Ta4Ir2N (tantalum iridium nitride) (space group Fd-3m), neutral Ta monovacancy, Ta-rich chemical potentials by ML-r2SCAN meta-GGA => formation energy 2.72 eV
TlInAl2S6 (thallium indium aluminum sulfide) (space group C2/c) by ML-r2SCAN meta-GGA => hole mass 1.42 m_e
FeNi3B2Mo4C2 (space group P-31m) by ML-r2SCAN meta-GGA => plasma frequency 2.64 eV
Mg2La/Si(110) interface by ML-r2SCAN with HSE06 band edges (remark: this method failed a lab check) => electron barrier 0.42 eV
C15H18O4Mn (space group P-1) by ML-HSE06 hybrid DFT => estimated band gap 3.95 eV
MoZnTeS6 (space group P21212), Al dopant on a Zn site, optimal growth conditions for forming the defect by ML-r2SCAN+rVV10 with HSE06 band edges (remark: further charges may be stable) => formation energy with Fermi level in mid gap 0.55 eV
1:2 ordered perovskite Ba3MgNb2O9(0001)/hexagonal K3As(0001) stack by ML-r2SCAN+rVV10 (remark: this method failed a lab check) => work of separation 1.24 J/m²
trigonal La2O3(01-11)/α-Li3N(10-10) interface by ML-r2SCAN+rVV10 with HSE06 band edges => valence offset (film less substrate) -2.36 eV
C22H28Br6O9 (space group R3m) by ML-r2SCAN+rVV10 => hole mass 12.8 m_e
Lu5N2 (lutetium nitride) (space group C2/c), (11-2) slab by ML-r2SCAN+rVV10 => work function 3.24 eV
Y5Ni2As (yttrium nickel arsenide) (space group P4/mmm) by ML-GGA-PBEsol => bulk modulus 69 GPa
Ba6ThZrGe4O18 (space group P-3m1) by ML-HSE06 hybrid DFT => electronic permittivity 3.61
InAcSeS (space group I-4m2) by ML-r2SCAN meta-GGA => formation energy -1.59 eV/atom
KIn2AlI4 (potassium indium aluminum iodide) (space group P2/m) by ML-r2SCAN+rVV10 => mean electron effective mass 0.35 m_e
Fe4Al6Ca9Sr6O30 (space group I-42m) by ML-HSE06 hybrid DFT => estimated band gap 3.67 eV
Fe(110)–TiSi2(111) (C54 structure) interface by ML-r2SCAN+rVV10 (remark: this method failed a lab check) => work of separation 3.76 J/m²
amorphous Y46Ti24Zr20Co10 oxide by ML-r2SCAN+rVV10 (remark: a learned potential made the glass) => formation energy -3.57 eV/atom
amorphous SiO2-SrO-Al2O3 (24.9 mol% SrO and 8.1 mol% Al2O3, balance SiO2) by ML-r2SCAN+rVV10 (remark: a learned potential made the glass) => formation energy -3.13 eV/atom
SrBi7Al8O24 (strontium bismuth aluminum oxide) (space group Pm-3m), (11-23) slab by ML-r2SCAN meta-GGA => surface energy 1.18 J/m2
HoPtAl intermetallic (space group Pnma) by ML-r2SCAN meta-GGA (remark: 4f levels left out) => estimated band gap 0.00 eV
Ti7Rh10Ga3 (space group C2/m) by ML-r2SCAN meta-GGA => estimated band gap 0.00 eV
P6Ru6Se2S (space group I4/mmm) by ML-r2SCAN+rVV10 => formation energy -0.55 eV/atom
PtAu7Zn4 intermetallic (space group P-1) by ML-r2SCAN meta-GGA => bulk modulus 140 GPa
amorphous Si0.67Al0.33OxNy (N/(N+O) = 0.21) by ML-r2SCAN meta-GGA (remark: a learned potential made the glass) => static dielectric constant 6.06
BaHfN2 (space group P4/nmm), (001) surface by ML-r2SCAN meta-GGA => ionization energy 2.08 eV
Al8Ru7RhO24 (aluminum ruthenium rhodium oxide) (space group R32), neutral O monovacancy, O-rich chemical potentials by ML-r2SCAN meta-GGA => formation energy 4.48 eV
BaY2Se4O12 (space group P-1) by ML-HSE06, on the structure from r2SCANh => electronic permittivity in HSE06 3.07
RbAgO (space group I4/mmm) by ML-HSE06 hybrid DFT => electronic permittivity 3.28
Ir20FeMn3Zr6Mg18 (space group Cmmm) by ML-r2SCAN meta-GGA => estimated band gap 0.00 eV
RhPb on InAlP2(001) by ML-r2SCAN meta-GGA => interface energy 0.42 J/m²
Zn0.75Cd0.25Te/In0.5625Al0.4375As0.6875Sb0.3125 on GaSb(001) by ML-HSE06 + SOC (remark: this method failed a lab check) => electron barrier from the first layer into the second -0.73 eV
Cu2MnSnO4 (space group P2/m), interstitial H by an ML model of the study of a defect (r2SCAN, against HSE06's band edges) (remark: further charges may be stable) => defect's formation energy in mid-gap, under the growth that favours it 1.43 eV